Estimates from a network trained on simulations for possibly hypothetical materials (not calculations).

[ML-r2SCAN+rVV10] NaF(100) [Fm-3m]/La₂SiO₅(010) [P2₁/c] interface (remark: this method failed a lab check): work of separation (WoS) = 0.5 J/m²
[an ML model of a dielectric-dependent hybrid with spin–orbit coupling] junction between β-Al₁.₂₅In₀.₅Ga₀.₂₅O₃ and β-Al₀.₇₅Ga₁.₂₅O₃, (010) orientation, at the in-plane lattice constant of β-Al₀.₅Ga₁.₅O₃ (remark: this method failed a lab check): hole barrier from β-Al₁.₂₅In₀.₅Ga₀.₂₅O₃ into β-Al₀.₇₅Ga₁.₂₅O₃ = -0.1 eV
[ML-r2SCAN with HSE06 band edges] 6H-SiC(0001)/Gd interface (remark: this method failed a lab check; 4f levels left out): n-type Schottky barrier = 0.9 eV
[an ML model of a learned potential] amorphous silicon-arsenic-tellurium-selenium (9 at.% Si, 31 at.% As, 21 at.% Te and 39 at.% Se): ρ_mass = 4.3 g/cm³
[ML-r2SCAN+U+rVV10] Li₂Co(SO₄)₂ in P2₁/c: G-modulus = 32 GPa
[ML-r2SCAN+rVV10] Mg3NiSbSe2 in R3m: estimated E_gap = 0.0 eV
[ML-DFT (r2SCAN)] SiO₂/HfO₂ (amorphous, oxide dipole layer with Ac/Ag = 75/25) (remark: a learned potential made the glass; this method failed a lab check; the HfO2 is largely crystalline): gate threshold voltage shift = -0.80 V
[ML-DFT (r2SCAN)] Rh₂TiSi in Fm-3m, neutral Ti vacancy, in the titanium-rich limit: defect formation enthalpy ΔH_f = 0.7 eV
[ML-r2SCAN with HSE06 band edges] Cu₂CdSnSe₂S₂ in C2, In atom occupying a Sn lattice site (remark: further charges may be stable): charge-state transition level (0/−) referenced to the VBM = 0.0 eV
[ML-DFT (r2SCAN)] Li₄Mg₂TaBeN₅ in P1: E_f = -1.0 eV/atom
[ML-r2SCAN+rVV10 with HSE06 band edges] BiSb3Te6 in R-3m, Pb on Bi's site, in the growth that favours it most (remark: further charges may be stable): energy of defect formation with the Fermi level at the gap centre = -0.1 eV
[ML-DFT (r2SCAN)] Y(SH)₂Br in P2₁/m, (110) slab: surface energy per unit area = 0.2 J/m²
[ML-DFT (r2SCAN)] Ca₆La₃ScP₄N₄ in P-1, neutral N vacancy, in the nitrogen-rich limit: defect formation enthalpy ΔH_f = 3.3 eV
[ML-r2SCAN+rVV10 with HSE06 band edges] Zn(0001) on SrO-ended SrTiO3(001) (cubic perovskite structure): n-type Schottky barrier = 0.8 eV
[ML-DFT (r2SCAN)] ScAg₃P₂S₈ in C2/c: ε_s = 10
[ML-DFT (r2SCAN)] CsNa₆Hg₄ in P-6m2: plasma energy ħω_p = 3.1 eV